According to ML-r²SCAN+rVV10, a Ta$_2$N (10-10) (P-31m)/CuAlTe$_2$ (110) (I-42d) junction (remark: this method failed a lab check) has an ideal work of separation of 1.98 J m⁻².
At the ML-r²SCAN+rVV10 level, Fm-3m Li3Sb(110) on Cmcm Pd3S(001) (remark: this method failed a lab check) shows an ideal work of separation of 2.03 J m⁻².
At the ML-r²SCAN+rVV10 level, a MoC (11-20) (P-6m2)/AlN (10-10) (P6$_3$mc) junction (remark: this method failed a lab check) shows an ideal work of separation of 2.57 J m⁻².
At the ML-r²SCAN+rVV10 level, a BiF$_3$ (010) (Pnma)/LuTaO$_4$ (010) (P2/c) junction (remark: this method failed a lab check) shows an ideal work of separation of 1.03 J m⁻².
According to ML-r²SCAN+rVV10, a Cs$_2$PbCl$_6$ (110) (Fm-3m)/ZnIn$_2$Te$_4$ (100) (I-4) junction (remark: this method failed a lab check) has an ideal work of separation of 0.32 J m⁻².
At the ML-r²SCAN+rVV10 level, a Mg$_2$GeO$_4$ (111) (Fd-3m)/LaP (110) (F-43m) junction (remark: this method failed a lab check) shows an ideal work of separation of 2.16 J m⁻².
At the ML-r²SCAN+rVV10 level, P21/c SrNb2O6(011) on P21/c Ba2TiO4(001) (remark: this method failed a lab check) shows an ideal work of separation of 1.28 J m⁻².
At the ML-r²SCAN+rVV10 level, a Pt$_2$Te$_3$ (0001) (R-3m)/HfMo$_2$ (100) (Fd-3m) junction (remark: this method failed a lab check) shows an ideal work of separation of 2.53 J m⁻².
According to ML-r²SCAN+rVV10, P-3m1 PtSe2(0001) on I4/mmm Sr4P2O(101) (remark: this method failed a lab check) has an ideal work of separation of 0.71 J m⁻².
At the ML-r²SCAN+rVV10 level, a MgCl$_2$ (0001) (P-3m1)/ZnP$_2$ (001) (P4$_3$2$_1$2) junction (remark: this method failed a lab check) shows an ideal work of separation of 0.21 J m⁻².
At the ML-r²SCAN+rVV10 level, Pnma LaYO3(100) on Fm-3m LaS(100) (remark: this method failed a lab check) shows an ideal work of separation of 1.22 J m⁻².
At the ML-r²SCAN+rVV10 level, a LiZn (100) (Fd-3m)/Ag$_2$GeO$_3$ (011) (P2$_1$2$_1$2$_1$) junction (remark: this method failed a lab check) shows an ideal work of separation of 2.78 J m⁻².